Neural-network predictions for real and hypothetical materials (not simulated directly):

Within ML-r2SCAN, trigonal Rb₃Li₃CaAlF₁₁ [P3̄1c] is found to have a highest zone-center longitudinal optical phonon frequency of 654 1/cm.

monoclinic cadmium manganese gallium sulfide CdMnGa₄S₈ [Cm] was studied in ML-r2SCAN+rVV10, where its highest zone-center longitudinal optical phonon frequency equals 412 1/cm.

Within ML-r2SCAN, rhombohedral LiBiF₆ (lithium hexafluorobismuthate) [R3̄] is found to have a highest zone-center longitudinal optical phonon frequency of 609 1/cm.

Within ML-r2SCAN+U, Hf2TiGaO6 [P1] is found to have a highest zone-center longitudinal optical phonon frequency of 712 1/cm.

LiGeSeS [P21/c] was studied in ML-r2SCAN+rVV10, where its highest zone-center longitudinal optical phonon frequency equals 409 1/cm.

Within ML-r2SCAN, monoclinic Zn₂Ge₂As₃P [C2] is found to have a highest zone-center longitudinal optical phonon frequency of 365 1/cm.

Cu2MgSnTe4 [I-42m] was studied in ML-r2SCAN+rVV10, where its highest zone-center longitudinal optical phonon frequency equals 267 1/cm.

Within ML-r2SCAN, orthorhombic strontium magnesium vanadium oxide SrMgV₂O₇ [Pnma] is found to have a highest zone-center longitudinal optical phonon frequency of 1022 1/cm.

orthorhombic potassium lithium aluminum arsenide K₂LiAlAs₂ [Ibam] was studied in ML-r2SCAN+rVV10, where its highest zone-center longitudinal optical phonon frequency equals 369 1/cm.

rhombohedral calcium bismuth osmium selenide CaBi₂OsSe₆ [R3] was studied in ML-r2SCAN, where its highest zone-center longitudinal optical phonon frequency equals 234 1/cm.

monoclinic AlNbO₄ (aluminium niobate) [C2/c] was studied in ML-r2SCAN, where its highest zone-center longitudinal optical phonon frequency equals 923 1/cm.

monoclinic lithium gadolinium iron oxide LiGd₃FeO₆ [Cm] was studied in ML-r2SCAN, where its highest zone-center longitudinal optical phonon frequency equals 645 1/cm.